Approximate values: calculated results with some random noise added.

In approximate DFT-r2SCAN, the max. ETS over solute jumps associated with diffusion of cadmium-site beryllium via cadmium vacancies in cadmium telluride (q = -2) (remark: The lowest form's or the saddle's largest moves, in the smaller cell and then in HSE06, add up to over 0.8 Å, so HSE06's value is less sure) is about 0.90 eV.
For diffusion of iridium-site rhenium via iridium vacancies in iridium, approximate DFT-r2SCAN gives the max. ETS over solute jumps as about 3.4 eV.
At the approximate DFT-r2SCAN level, the max. ETS over solute jumps for diffusion of tantalum-site copper via tantalum vacancies in tantalum nitride (P-6m2, WC-type) (remark: 2 of the search's elastic bands or relaxations gave no result, which could hide a lower path) is about 0.8 eV.
In the case of diffusion of cadmium-site indium via cadmium vacancies in cadmium telluride (q = -1), the max. ETS over solute jumps from approximate DFT-HSE06 is 1.6 eV.
Approximate DFT-r2SCAN puts the max. ETS over solute jumps for diffusion of oxygen-site nitrogen via oxygen vacancies in silica (P3_221, α-quartz, q = -1) (remark: At the highest saddle the closed shell isn't the lowest electronic state) at about 4.19 eV.
Result for diffusion of zirconium-site magnesium via zirconium vacancies in zirconia (P2_1/c, monoclinic, q = -6) (remark: The guest and the vacancy have formal charges of one sign, so they may repel, and be kept together only by the definition), approximate DFT-HSE06 level, max. ETS over solute jumps: 1.40 eV.
With exchange and correlation described by approximate DFT-r2SCAN, the max. ETS over solute jumps for diffusion of gallium-site magnesium via gallium vacancies in gallium antimonide (q = -4) (remark: The guest and the vacancy have formal charges of one sign, so they may repel, and be kept together only by the definition; In r2SCAN a form with the empty site further from the guest, or the host further rearranged, lies up to 0.1 eV below the lowest compact form; The r2SCAN search in 128 sites also met a path whose top is at only about 1.6 eV) is about 1.07 eV.
The short answer is that the approximate DFT-HSE06 max. ETS over solute jumps for diffusion of cadmium-site aluminum via cadmium vacancies in cadmium telluride (q = -1) is about 2.01 eV.
In approximate DFT-HSE06, the max. ETS over solute jumps associated with diffusion of indium-site zirconium via indium vacancies in indium phosphide (q = -2) is 1.27 eV.
The table lists the approximate DFT-r2SCAN max. ETS over solute jumps for diffusion of titanium-site zirconium via titanium vacancies in titanium carbide (Fm-3m, rock-salt) (remark: The C atoms round a vacancy of Ti can bond to each other in many ways, of which a search meets only some) as 5.47 eV.
This section concerns diffusion of copper-site titanium via copper vacancies in copper, whose max. ETS over solute jumps in approximate DFT-r2SCAN is about 0.6 eV.
The approximate DFT-r2SCAN data give the max. ETS over solute jumps for diffusion of oxygen-site sulfur via oxygen vacancies in titanium dioxide (P4_2/mnm, rutile, q = +2) as about 0.05 eV.
The max. ETS over solute jumps that approximate DFT-r2SCAN assigns to diffusion of tantalum-site magnesium via tantalum vacancies in tantalum (Im-3m, bcc) is 1.05 eV.
System: diffusion of oxygen-site nitrogen via oxygen vacancies in YAG (Ia-3d, garnet, q = +1); functional: approximate DFT-r2SCAN; max. ETS over solute jumps: about 0.88 eV.
